Surrogate-model predictions

estimated r2SCAN predicts that the Be_Ca-V_Ca pair in charge state -2 in fluorite CaF2 has a kinetic barrier to long-range diffusion of 1.49 eV.

ML-estimated HSE06 predicts that the O interstitial paired with substitutional Ca on the Al site at nearest-neighbour distance in alpha-Al2O3 (space group R-3c) has a binding energy (positive if they attract) (Ca_Al(+1) + O_i(+1) → Ca_Al–O_i(+2)) of 0.97 eV.

surrogate HSE06 gives a nearest-neighbor pair of the In vacancy and As in place of one Ga atom in crystalline InGaZnO4, with Ga and Zn ordered in rows a pair binding energy at total charge 0 of 1.56 eV.

ML-estimated HSE06 predicts that Mo in interstitial configuration with charge +3 in tetragonal ZrO2 has a long-range migration barrier of 2.49 eV.

ML-estimated HSE06 predicts that the C_In-Cl_i complex in zinc-blende InP has a binding energy (positive if they attract) (C_In(+1) + Cl_i(0) → C_In–Cl_i(+1)) of 1.03 eV.

estimated DFT-HSE06 gives a defect pair of a missing Ti atom and a vanadium interstitial defect in anatase (TiO2) a binding energy for V_Ti^{4-} + vanadium_i^{2+} → (V_Ti-vanadium_i)^{2-} (positive if bound) of 2.1 eV.

ML-estimated HSE06 predicts that a Re atom occupying a Si site next to interstitial Cl in Si-I (remark: shallow levels aren't counted) has a ε(+2/+1) referenced to the valence band edge of 0.53 eV.

surrogate HSE06 gives migration of interstitial beryllium in SiGe (space group F-43m) (ordered zinc-blende, charge 0) an activation energy for migration of 0.84 eV.